Formula & Space group & Theory & Result \\
\hline
LiCa(SO4)(OH) & P2_1/c & ML-hybrid DFT (HSE06) & optical permittivity ε_opt 2.47 \\
In2CaO4 & Cmcm & ML-DFT (r2SCAN) & electronic contribution to the dielectric constant from r2SCAN 4.16 \\
lithium cobalt(II) phosphate & Cc & ML-r²SCAN+U and HSE06 & optical permittivity ε_opt 2.65 \\
ZnAu2SiS4 & P-42c & ML-DFT (r2SCAN) & electronic contribution to the dielectric constant from r2SCAN 5.91 \\